MoRh8 (I4/mmm) was studied in ML-r2SCAN, where its optical dielectric constant (real part, 633 nm) equals -25.
Within ML-r2SCAN with HSE06 band edges, La3In on Si(110) (remark: this method failed a lab check) is found to have an E_F − E_v at the interface of 0.7 eV.
Within ML-r2SCAN + SOC, K2Pb2Ge2O7 (P-3) is found to have a SOC-induced conduction-band spin splitting of 0 meV.
Within ML-r2SCAN, rhenium boride (ReB) (P6₃/mmc, hexagonal) is found to have a mean atomic volume of 10.2 Å^3/atom.
LaFeTe₂S (Pmma, orthorhombic) was studied in ML-HSE06, where its reflectance in the transparent region below the gap equals 0.33.
cesium ruthenium zinc hydride (CsRuZnH₆) (P312, trigonal) was studied in ML-r2SCAN, where its CB1–CB2 separation equals 2.2 eV.
Within ML-r2SCAN+rVV10, Ru(0001) [P6₃/mmc] with a CaCl₂(010) [Pnnm] overlayer, coincidence cell 2 is found to have a d_min (film–substrate) of 2.4 angstrom.
Within ML-r2SCAN+rVV10, K₈Sb₃Te₆Au₂ (Amm2, orthorhombic) is found to have a bulk resistivity × electron mean free path of 114 ×10⁻¹⁶ Ω m².
slawsonite (SrAl₂Si₂O₈) was studied in ML-r2SCAN, where its universal anisotropy index A^U equals 0.4.
Within ML-r2SCAN, Ba2ZnGe2O7 (P-421m) is found to have an IR intensity summed over all modes of 6353 km/mol.
Within ML-r2SCAN, the U-Fe-In compound UFeIn (Imma, orthorhombic) is found to have a largest sphere-integrated spin magnetisation of 2.6 Bohr magnetons.
Within ML-r2SCAN with HSE06's shift, amorphous Te77La23 oxide (remark: a learned potential made the glass; this method failed a lab check) is found to have an optical constant n at 633 nm of 2.08.
Ge2MnRh (P4/mmm) was studied in ML-r2SCAN, where its mass density equals 8.6 g cm⁻³.
francium thallium cobalt fluoride (Fr₂TlCoF₆) (Immm, orthorhombic) was studied in ML-r2SCAN+U shifted to the HSE06 gap, where its Abbe number equals 12.
Within ML-r2SCAN, Gd3Fe5O12 (Ia-3d) is found to have a C44 of 76 GPa.
Within ML-r2SCAN, the (102) facet of TmGd₂S₄Br (P4/mmm, tetragonal) is found to have a mean in-plane tensile surface stress of 1.2 N/m.
Within ML-r2SCAN, sodium niobium oxide (NaNbO₃) (P1̄, triclinic) (at 300 K) is found to have a phonon frequency at which cumulative κ_lat reaches 90% of the total of 399 1/cm.
Within ML-r2SCAN+rVV10 with HSE06 band edges, a Nb(110) [Im3̄m]/B(111) [Fd3̄m] Schottky contact (remark: this method failed a lab check) is found to have an E_F − E_v at the interface of 1.1 eV.
C₂₆H₃₈CuAs₄O₈ (P1, triclinic) was studied in ML-r2SCAN+rVV10 shifted to the HSE06 gap, where its birefringence Δn at 589 nm equals 0.10.
Within ML-r2SCAN, GaZr₄N₂Se (P6̄m2, hexagonal) is found to have a mass density of 7.0 g cm⁻³.
A neutral Se vacancy in CdSe (P63mc) (Se-rich) was studied in ML-r2SCAN, where its defect formation energy (no ionic relaxation) equals 3.8 eV.
the Ca-Ga-Zn compound Ca₂GaZn₆ (P3̄m1, trigonal) was studied in ML-r2SCAN, where its reflectance at 633 nm equals 77 %.
magnesium gold germanide (MgAu₆Ge) (R3, rhombohedral) was studied in ML-r2SCAN, where its interband ε_2 at 1.5 eV equals 32.
CuHgAlS3 (Cm) was studied in ML-r2SCAN+rVV10, where its estimated V(dE_g/dV) equals -3.4 eV.